Within ML-r²SCAN, the (131) surface of Ti4AlB4Ag (Cmcm) is found to have a surface energy γ of 2.33 J/m2.
A (120) slab of V3Co2OsB3 (Amm2, #38) was studied in ML-r²SCAN, where its surface energy γ equals 3.29 J/m2.